Surrogate-model predictions

LaOF (101) (P4/nmm) grown on SrGa2Te4 (010) (Cccm); estimated r2SCAN+rVV10; work of separation: 0.4 J/m²
Fm-3m YSe(100) on Pm-3m BaNbO3(100); estimated r2SCAN+rVV10; work of separation: 1.9 J/m²
Pm-3n Nb3Au(111) on Pm-3m NbRh3(100); estimated r2SCAN+rVV10; work of separation: 4.7 J/m²
Ir (001)/MgSiN2 (100) interface; estimated r2SCAN+rVV10 (remark: this method failed its lab check); work of separation: 2.9 J/m²
V3Sb (110) (Pm-3n) grown on AlInP2 (112) (P-4m2) [zincblende (110)]; estimated r2SCAN+rVV10 (remark: this method failed a lab check: work of separation); work of separation: 3.7 J/m²
Ta (100) (Im-3m) grown on TaMoN (001) (P4/nmm); estimated r2SCAN+rVV10; work of separation: 2.7 J/m²
TaAs (001) (I41md) grown on Cu (111) (Fm-3m); estimated r2SCAN+rVV10; work of separation: 4.1 J/m²
Ir (001)/AlN (10−10) interface; estimated r2SCAN+rVV10 (remark: this method failed its lab check); work of separation: 3.4 J/m²
CaSnO3 (10-14) (R-3) grown on K2Te (110) (Fm-3m); estimated r2SCAN+rVV10; work of separation: 0.9 J/m²
Ta (110) (Im-3m) grown on CoGa (111) (Pm-3m); estimated r2SCAN+rVV10; work of separation: 4.9 J/m²
HfIr3 (100) (Pm-3m) grown on MgBr2 (0001) (P-3m1); estimated r2SCAN+rVV10 (remark: this method failed a lab check: work of separation); work of separation: 0.4 J/m²
La (001)/YVO4 (100) interface; estimated r2SCAN+rVV10 (remark: this method failed a lab check: a work of adhesion's change between two substrates); work of separation: 1.6 J/m²